Estimated by a model fitted to DFT

tetragonal TaO2(101) with a tetragonal CuAl2(101) overlayer
functional: ML-predicted r²SCAN+rVV10
W_sep: 1.69 J m-2

NaCl-type NaI(100) with a tetragonal Zr2Si(001) overlayer
functional: ML-predicted r²SCAN+rVV10
remark: this method failed a lab check: work of separation
W_sep: 0.66 J m-2

tetragonal MgSiAs2(100) with an orthorhombic Ag3Sn(100) overlayer
functional: ML-predicted r²SCAN+rVV10
remark: this method failed a lab check: work of separation
W_sep: 1.1 J m-2

tetragonal CsAuCl3(001) with a delafossite PtCoO2(0001) overlayer
functional: ML-predicted r²SCAN+rVV10
remark: this method failed a lab check: work of separation
W_sep: 0.62 J m-2

orthorhombic SrCO3(001) with a hexagonal WN(0001) overlayer
functional: ML-predicted r²SCAN+rVV10
remark: this method failed a lab check: work of separation
W_sep: 0.8 J m-2

orthorhombic CoB(210) with a hexagonal Be(0001) overlayer
functional: ML-predicted r²SCAN+rVV10
W_sep: 3.86 J m-2

Cmcm CrB(111) on P-31m Li2ZrF6(20-21)
functional: ML-predicted r²SCAN+rVV10
remark: this method failed a lab check: work of separation
W_sep: 0.23 J m-2

trigonal CaSb2O6(10-11) with a hexagonal Pt2Si3(0001) overlayer
functional: ML-predicted r²SCAN+rVV10
remark: this method failed a lab check: work of separation
W_sep: 2.25 J m-2

La(111) bonded to Pd2Si(11−21)
functional: ML-predicted r²SCAN+rVV10
remark: this method has passed no lab check, and failed one on pairs that react
W_sep: 2.87 J m-2

Pm-3m TiIr3(110) on I4/mcm Fe2B(211)
functional: ML-predicted r²SCAN+rVV10
W_sep: 4.76 J m-2

Cmcm KCuO2(110) on R-3m RbTmO2(10-14)
functional: ML-predicted r²SCAN+rVV10
W_sep: 0.56 J m-2

cubic Ba2MgWO6(110) with a 3C-Ag(110) overlayer
functional: ML-predicted r²SCAN+rVV10
remark: this method failed a lab check: work of separation
W_sep: 0.93 J m-2